Approximate values from a learned model for known or invented materials.

ML-r2SCAN run on interface between ErGa3 and SiGe(110) finished: interface energy = 0.60 J/m²
ML-r2SCAN run on interface between Tb and AlN(0001) finished: interface energy = 0.15 J/m²
ML-r2SCAN run on interface between LaB6 and GaSb(110) finished: interface energy = 1.20 J/m²
ML-r2SCAN run on interface between Ti3Ga and AlGaN2(000-1) finished: interface energy = -1.54 J/m²
ML-r2SCAN run on interface between Ta3Sn and ZnO(10-10) finished: interface energy = -0.18 J/m²
ML-r2SCAN run on interface between ReSi and CdTe(001) finished: interface energy = 1.65 J/m²
ML-r2SCAN run on interface between Mo3Si and AlGaAs2(001) finished: interface energy = 1.57 J/m²
ML-r2SCAN run on interface between VRh and Si(111) finished: interface energy = -0.83 J/m²
ML-r2SCAN run on interface between ReB2 and ZnTe(110) finished: interface energy = 2.76 J/m²
ML-r2SCAN run on interface between Zr3Ga2 and GaN(10-10) finished: interface energy = 0.20 J/m²
ML-r2SCAN run on interface between YIn3 and AlGaAs2(001) finished: interface energy = 0.12 J/m²
ML-r2SCAN run on interface between WB and GaN(0001) finished: interface energy = 2.10 J/m²